Estimated by a model fitted to DFT

We ran ML-HSE06 on the Ca_Hf-Fe_i complex in monoclinic HfO2 and found that its pair binding energy (Ca_Hf(-2) + Fe_i(+3) → Ca_Hf–Fe_i(+1)) is 2.1 eV.

When the C-on-Al substitution immediately neighbouring Mn occupying one Al site in α-Al2O3 is calculated with ML-predicted HSE06, the equilibrium binding energy at the valence band's top is -0.47 eV.

When Mn at a site normally held by Ga with one Y atom in place of a host Ga atom as its nearest neighbour in wurtzite GaN is calculated with surrogate HSE06, the energy gain upon Mn_Ga(0) + Y_Ga(0) → Mn_Ga–Y_Ga(0) is 0.24 eV.

When a complex of Mg on the C site and Ti replacing a Si atom in 4H-SiC is calculated with ML-estimated HSE06, the energy lowering upon pairing, Mg_C(+1) + Ti_Si(0) → Mg_C–Ti_Si(+1) is 1.05 eV.

When an extra N atom between lattice sites in the first coordination shell of a single Ge atom replacing C in cubic diamond (C) is calculated with estimated HSE06, the binding energy of the neutral pair is 0.1 eV.

We ran estimated HSE06 on a single Zn atom replacing Ga with the B_Zn substitutional defect as its nearest neighbour in crystalline InGaZnO4, with Ga and Zn ordered in rows and found that its charge-conserving binding energy for B_Zn(+1) + Zn_Ga(0) → B_Zn–Zn_Ga(+1) is 0.33 eV.

When a nearest-neighbor pair of a missing O atom and I on the O site in α-quartz SiO2 is calculated with ML-predicted HSE06, the complex binding energy, I_O(+1) + v_O(0) → I_O–v_O(+1) is 1.04 eV.